ML estimates for real and hypothetical materials:

Calculations on KRuSnO4 (C2/m) with ML-r2SCAN shifted to the HSE06 gap yield a direct absorption at 589 nm of 2 per μm.
Calculations on KZn₂AsSe₃S (P1̄) with ML-r2SCAN shifted to the HSE06 gap yield a direct absorption at 589 nm of 0 per μm.
Calculations on CaZnCl<sub>4</sub> (#12) with ML-r2SCAN+rVV10 shifted to the HSE06 gap yield a direct absorption at 589 nm of 0 per μm.
Calculations on Rb₂RuCl₂F₄ (#12) with ML-r2SCAN+rVV10 shifted to the HSE06 gap yield a direct absorption at 589 nm of 0 per μm.
With ML-r2SCAN shifted to the HSE06 gap, we obtain for Ba<sub>4</sub>ZrTi<sub>3</sub>Ge<sub>4</sub>O<sub>20</sub> (#2) a direct absorption at 589 nm of 0 per μm.
With ML-r2SCAN+rVV10 shifted to the HSE06 gap, we obtain for Fr<sub>2</sub>ReBr<sub>4</sub>F<sub>2</sub> (#11) a direct absorption at 589 nm of 0 per μm.
Calculations on Ra<sub>2</sub>Si<sub>5</sub>N<sub>8</sub> (#9) with ML-r2SCAN shifted to the HSE06 gap yield a direct absorption at 589 nm of 0 per μm.
Calculations on Be2TiO4 (C2) with ML-r2SCAN shifted to the HSE06 gap yield a direct absorption at 589 nm of 0 per μm.
With ML-r2SCAN+U shifted to the HSE06 gap, we obtain for Sr3MgRu2O9 (P-3m1) a direct absorption at 589 nm of 0 per μm.
Calculations on Ba<sub>4</sub>Ra<sub>6</sub>U<sub>3</sub>Pb<sub>5</sub>S<sub>2</sub>O<sub>30</sub> (#14) with ML-r2SCAN shifted to the HSE06 gap yield a direct absorption at 589 nm of 0 per μm.
Calculations on SrPtN3 (C2/m) with ML-r2SCAN shifted to the HSE06 gap yield a direct absorption at 589 nm of 11 per μm.
Calculations on BiSF (#186) with ML-r2SCAN shifted to the HSE06 gap+SOC yield a direct absorption at 589 nm of 2 per μm.
With ML-r2SCAN+U shifted to the HSE06 gap, we obtain for Fr<sub>2</sub>CsFeF<sub>6</sub> (#225) a direct absorption at 589 nm of 0 per μm.
Calculations on GdMnTeO<sub>6</sub> (#15) with ML-r2SCAN+U shifted to the HSE06 gap yield a direct absorption at 589 nm of 0 per μm.
With ML-r2SCAN+rVV10 shifted to the HSE06 gap, we obtain for RbGdSrS<sub>3</sub> (#166) a direct absorption at 589 nm of 0 per μm.
With ML-r2SCAN shifted to the HSE06 gap, we obtain for Li<sub>13</sub>P<sub>4</sub>N<sub>10</sub>F<sub>3</sub> (#225) a direct absorption at 589 nm of 0 per μm.
With ML-r2SCAN shifted to the HSE06 gap, we obtain for Fr₃RhCl₆ (#2) a direct absorption at 589 nm of 0 per μm.
Calculations on Mn<sub>2</sub>CrMo<sub>3</sub>O<sub>16</sub> (#77) with ML-r2SCAN+U shifted to the HSE06 gap yield a direct absorption at 589 nm of 0 per μm.
Calculations on C<sub>16</sub>H<sub>14</sub>BrNO<sub>4</sub> (#4) with ML-r2SCAN+rVV10 shifted to the HSE06 gap yield a direct absorption at 589 nm of 0 per μm.
With ML-r2SCAN+rVV10 shifted to the HSE06 gap, we obtain for EuYIn<sub>2</sub>Se<sub>4</sub> (#10) a direct absorption at 589 nm of 5 per μm.
With ML-r2SCAN+rVV10 shifted to the HSE06 gap, we obtain for ZrGe<sub>3</sub>Se<sub>4</sub>S<sub>4</sub> (#2) a direct absorption at 589 nm of 1 per μm.
With ML-r2SCAN shifted to the HSE06 gap, we obtain for Li<sub>2</sub>CdSiO<sub>4</sub> (#115) a direct absorption at 589 nm of 0 per μm.
With ML-r2SCAN shifted to the HSE06 gap, we obtain for Zn3AlRhO6 (R3m) a direct absorption at 589 nm of 0 per μm.
Calculations on Fr<sub>2</sub>CsCeF<sub>7</sub> (#2) with ML-r2SCAN shifted to the HSE06 gap yield a direct absorption at 589 nm of 0 per μm.